ML estimates for known or invented materials (not first-principles results).

Compound, Method, Remark, Hole barrier from the first layer into the second [eV]
"GaAsSb (Sb fraction 0.9375)/GaSb heterostructure, coherently strained to (001)-oriented GaSb", ML-HSE06+SOC, this method failed a lab check, -0.01
"GaAs/AlGaAs (Al fraction 0.4375) heterostructure, coherently strained to (001)-oriented GaP", ML-HSE06+SOC, this method failed a lab check, 0.27
In0.375Al0.625As0.3125Sb0.6875/In0.8125Al0.1875As0.75Sb0.25 on GaAs0.1875Sb0.8125(001), ML-HSE06+SOC, this method failed a lab check, 0.13
"CdSe/AlGaSb (Al fraction 0.5625) heterostructure, coherently strained to (001)-oriented InP", ML-HSE06+SOC, this method failed a lab check, -1.42
In0.125Al0.5Ga0.375As0.5625P0.4375/Zn0.6875Cd0.3125S0.625Se0.375 on GaAs(001), ML-HSE06+SOC, this method failed a lab check, 0.82
"GaAs/Al₀.₃₁₂₅Ga₀.₆₈₇₅As₀.₇₅Sb₀.₂₅ heterostructure, coherently strained to (110)-oriented Ge", ML-HSE06+SOC, this method failed a lab check, -0.25
"InGaSb (In fraction 0.25)/GaAsP (P fraction 0.1875) heterostructure, coherently strained to (001)-oriented InP", ML-HSE06+SOC, this method failed a lab check, 0.80
"Ge/GaAs₀.₁₂₅P₀.₅₆₂₅Sb₀.₃₁₂₅ heterostructure, coherently strained to (110)-oriented Si₀.₅Ge₀.₅", ML-HSE06+SOC, this method failed a lab check, 0.38
"InGaAs (In fraction 0.125)/In₀.₂₅Al₀.₇₅As₀.₃₇₅P₀.₆₂₅ heterostructure, coherently strained to (001)-oriented In₀.₂₅Al₀.₇₅As", ML-HSE06+SOC, this method failed a lab check, 0.61
Al0.3125Ga0.6875As0.5P0.5/Al0.0625Ga0.9375As0.1875Sb0.8125 on InP(110), ML-HSE06+SOC, this method failed a lab check, -0.85
"In₀.₅Al₀.₅As₀.₉₃₇₅Sb₀.₀₆₂₅/MgSSe (Se fraction 0.75) heterostructure, coherently strained to (001)-oriented InP", ML-HSE06+SOC, this method failed a lab check, 1.84
"In₀.₃₇₅Al₀.₄₃₇₅Ga₀.₁₈₇₅As₀.₅₆₂₅Sb₀.₄₃₇₅/InAs heterostructure, coherently strained to (001)-oriented InAs", ML-HSE06+SOC, this method failed a lab check, 0.17
"InAsP (P fraction 0.625)/InGaAs (In fraction 0.3125) heterostructure, coherently strained to (001)-oriented InP", ML-HSE06+SOC, this method failed a lab check, -0.27
"GaN/In₀.₀₆₂₅Al₀.₁₈₇₅Ga₀.₇₅N heterostructure, coherently strained to (0001)-oriented Al₀.₁₈₇₅Ga₀.₈₁₂₅N", ML-HSE06+SOC, this method failed a lab check, 0.05
"InGaP (In fraction 0.625)/MgS heterostructure, coherently strained to (110)-oriented GaAs", ML-HSE06+SOC, this method failed a lab check, 2.19
"HgZnTe (Hg fraction 0.125)/ZnCdTe (Zn fraction 0.5625) heterostructure, coherently strained to (001)-oriented MgSe", ML-HSE06+SOC, this method failed a lab check, 0.04